Surrogate-model predictions for materials that may not exist

When amorphous Hf50La45Sc5 oxide is calculated with ML-r2SCAN+rVV10 (remark: a learned potential made the glass), the Young's modulus is 107 GPa.
We ran ML-DFT (r2SCAN) on glassy Al0.56Ti0.24Ge0.15La0.05O1.7 (remark: a learned potential made the glass) and found that its static relative permittivity is 12.6.
When Fm-3m Pt(100) on Pnma LaYO3(100) is calculated with ML-r2SCAN+rVV10 with HSE06 band edges (remark: this method failed a lab check), the Schottky barrier to the conduction band is 3.61 eV.
We ran ML-r2SCAN+rVV10 on glassy Sr0.43Sn0.18Ga0.04Te0.35 (remark: a learned potential made the glass) and found that its ΔE_form is -1.04 eV per atom.
When ordered Zn0.25Mg0.75Se(102) (I-42m) is calculated with ML-DFT (r2SCAN), the ionization potential is 6.36 eV.
When an amorphous Ti0.6Al0.4O1.8 gate dielectric on GaN is calculated with ML-r2SCAN with hybrid band edges (remark: a learned potential made the glass; this method failed a lab check), the CBO (Ti0.6Al0.4O1.8 minus GaN) is 1.09 eV.
When Tb2MoRu3 (R-3m) is calculated with ML-DFT (r2SCAN) (remark: 4f levels left out), the estimated bandgap is 0.00 eV.
When ordered CaPd2Ge1.5Si0.5 (P-6m2) is calculated with ML-DFT (r2SCAN), the formation energy from the elements is -0.71 eV per atom.
We ran ML-r2SCAN+rVV10 on Ga3B2Te3AsS3(010) (Imm2) and found that its surface energy is 0.49 J m-2.
We ran ML-DFT (r2SCAN) on the (111) surface of Rb2Rh2US6 (C2/m) and found that its surface energy is 0.44 J m-2.
When Ba3Ti4TeO13(102) (I4/mmm) is calculated with ML-DFT (r2SCAN), the ionization potential is 4.99 eV.
When amorphous Hf88N12 oxide is calculated with ML-r2SCAN+rVV10 (remark: a learned potential made the glass), the mass density ρ_m is 8.98 g/cc.